Estimates for ideal, clean interfaces

estimated r²SCAN+rVV10 predicts that a film of HfSi2(021) on Tm(10-10) has a work of separation of 3.3 J/m².